Estimated by a model fitted to DFT

ML-estimated HSE06 run on aluminium nitride, (Mn(Al)–Mn(Al)) defect complex finished: pairing energy (Fermi energy at mid-gap, > 0 is attractive) = -0.06 eV
estimated HSE06 run on 4H-carborundum, (Sb(Si)–Al(Si)) defect complex finished: pairing energy (Al(Si)′ + Sb(Si)• -> (Al(Si)–Sb(Si))×, > 0 is attractive) = 0.41 eV
surrogate HSE06 run on baddeleyite-type hafnium(IV) oxide, (Vac(O)–N(O)) defect complex finished: pairing energy (neutral pair from neutral constituents, > 0 is attractive) = 2.88 eV
ML-estimated HSE06 run on alpha-quartz silicon(IV) oxide, (Ba(Si)–Al(Si)) defect complex (remark: shallow levels aren't counted) finished: double donor level (2+/+) below Ec = 7.56 eV
ML-HSE06 run on theta-aluminum(III) oxide, (Vac(Al)–C(O)) defect complex finished: pairing energy (Fermi energy at the conduction band edge, > 0 is attractive) = -2.12 eV
surrogate HSE06 run on m-zirconium(IV) oxide, (Oᵢ–As(O)) defect complex finished: pairing energy (neutral pair from neutral constituents, > 0 is attractive) = 2.42 eV
estimated HSE06 run on elemental silicon, (Nᵢ–Beᵢ) defect complex finished: pairing energy (Beᵢ× + Nᵢ• -> (Beᵢ–Nᵢ)•, > 0 is attractive) = 2.39 eV
ML-HSE06 run on gallium mononitride, (P(Ga)–C(N)) defect complex finished: pairing energy (neutral pair from neutral constituents, > 0 is attractive) = 3.78 eV